Task: estimate the ML-DFT (r2SCAN) result for glassy Ta0.51Zr0.28Al0.14Si0.07O2.19 (remark: a learned potential made the glass).
Answer: static dielectric constant 16.4

Task: estimate the ML-r²SCAN+U result for NiPdO2 (Pmmm).
Answer: energy of formation -0.82 eV/atom

Task: estimate the ML-DFT (r2SCAN) result for B16Pt2Se17S3 (Cmc21) (remark: without LO-TO splitting).
Answer: top optical phonon 968 cm-1

Task: estimate the ML-r²SCAN+rVV10 result for B6H6Cl2CuN4 (P-1).
Answer: hole mass 9.5 m_e